Estimates for ideal, clean interfaces

Nb3Sn(100) grown on TlAgTe(100) was studied in surrogate r²SCAN+rVV10 (remark: this method failed a lab check: work of separation), where its W_sep equals 1.87 J m⁻².
Within surrogate r²SCAN+rVV10, WC(11-20) grown on RbBr(100) (remark: this method failed a lab check: work of separation) is found to have a W_sep of 0.72 J m⁻².
Sn(101) grown on MoSi2(101) was studied in surrogate r²SCAN+rVV10, where its W_sep equals 1.83 J m⁻².
Within surrogate r²SCAN+rVV10, CoB(001) grown on LiC(011) (remark: this method failed a lab check: work of separation) is found to have a W_sep of 1.78 J m⁻².
Within surrogate r²SCAN+rVV10, Fm-3m Ir(100) on R-3m SrNiF6(10-10) (remark: this method failed a lab check: work of separation) is found to have a W_sep of 1.43 J m⁻².
Fm-3m Pt(100) on Pnma NiGe(001) was studied in surrogate r²SCAN+rVV10, where its W_sep equals 4.1 J m⁻².
I41/amd WB(001) on P4/nmm ZrS(001) was studied in surrogate r²SCAN+rVV10, where its W_sep equals 2.22 J m⁻².
Within surrogate r²SCAN+rVV10, Zr(0001) grown on Pt3Ge(112) is found to have a W_sep of 4.96 J m⁻².
MnIr(110) grown on BiAlO3(11-20) was studied in surrogate r²SCAN+rVV10 (remark: this method failed a lab check: work of separation), where its W_sep equals 2.41 J m⁻².
Within surrogate r²SCAN+rVV10, Y2C(0001) grown on Ba2ZnAs2(010) (remark: this method failed a lab check: work of separation) is found to have a W_sep of 0.91 J m⁻².
Within surrogate r²SCAN+rVV10, ZrSiS(001) grown on ZrRh3(100) is found to have a W_sep of 2.27 J m⁻².
Ta(110) on ZnO(11−20) (wurtzite structure) was studied in surrogate r²SCAN+rVV10 (remark: this method failed a lab check: a work of adhesion's change between two substrates), where its W_sep equals 2.96 J m⁻².